Estimates for ideal, clean interfaces

## cubic Ir (110) covered by orthorhombic IrSi (101)
ML-predicted r2SCAN+rVV10 results
W_sep: 4.47 J m-2

## tetragonal TeO2 (100) covered by fcc Au (100)
ML-predicted r2SCAN+rVV10 results
remark: this method failed a lab check: work of separation
W_sep: 0.52 J m-2

## B2 TiRe (111) covered by D022 NbGa3 (001)
ML-predicted r2SCAN+rVV10 results
W_sep: 4.32 J m-2

## rhombohedral NaInS2 (10-14) covered by orthorhombic LaRh (010)
ML-predicted r2SCAN+rVV10 results
remark: this method failed a lab check: work of separation
W_sep: 1.34 J m-2

## tetragonal Ba2CaWO6 (110) covered by cubic Pd3Sn (110)
ML-predicted r2SCAN+rVV10 results
remark: this method failed a lab check: work of separation
W_sep: 1.28 J m-2

## cubic ZrRh3 (110) covered by hexagonal Pr (0001)
ML-predicted r2SCAN+rVV10 results
W_sep: 3.95 J m-2

## C49 ZrSi2 (021) covered by hexagonal Tb (10-11)
ML-predicted r2SCAN+rVV10 results
W_sep: 3 J m-2

## orthorhombic YF3 (010) covered by cubic RuAl (100)
ML-predicted r2SCAN+rVV10 results
remark: this method failed a lab check: work of separation
W_sep: 0.66 J m-2